Neural-network predictions (not simulated directly)

crystal	space group	case	theory	activation barrier for hopping [eV]
AgCu2Y3Te3S3	P3_121	Te diffusion via vacancies, ion charge: 2, path: the easiest	ML-HSE06 on a learned potential's paths	1.09